Q: What does ML-DFT-r2SCAN give for Ca2N2PdPt6Sr (R-3m, #166)?
A: The ε2 at 0.75 eV excluding the intraband (Drude) term is 43.7.

Q: What does ML-r2SCAN+rVV10 give for As3CsZn4 (R-3m, #166)?
A: The ε2 at 0.75 eV excluding the intraband (Drude) term is 0.495.

Task: estimate the ML-DFT-r2SCAN result for N5Tc4 (I4/m, #87).
Answer: ε2 at 0.75 eV excluding the intraband (Drude) term 25.7

Q: What does ML-DFT-r2SCAN give for Al3GaNiRu (Cmc21, #36)?
A: The ε2 at 0.75 eV excluding the intraband (Drude) term is 29.4.